Estimates for ideal, clean interfaces

| formula | functional | remark | W_sep [J/m2] |
|---|---|---|---|
| HfMo2(110) deposited on SiGe(110) | surrogate r²SCAN+rVV10 | this method failed a lab check: work of separation | 4.29 |
| Fe(110)/Ni2B(112) interface | surrogate r²SCAN+rVV10 | this method has passed no lab check, and failed one on pairs that react | 4.68 |
| YCu5(11-21) deposited on Nb2AlC(0001) | surrogate r²SCAN+rVV10 | - | 3.92 |
| Fe(110)/Si-terminated W5Si3(110) interface | surrogate r²SCAN+rVV10 | this method has passed no lab check, and failed one on pairs that react | 4.36 |
| P42/mnm V8N(100) on C2/m Al2O3(100) | surrogate r²SCAN+rVV10 | this method failed a lab check: work of separation | 1.52 |
| K2Se(110) deposited on GaP(110) | surrogate r²SCAN+rVV10 | - | 0.68 |
| Al(100) deposited on RbPrSe2(10-11) | surrogate r²SCAN+rVV10 | this method failed a lab check: work of separation | 0.4 |
| CuAl2(101) deposited on MgPd(100) | surrogate r²SCAN+rVV10 | - | 3.54 |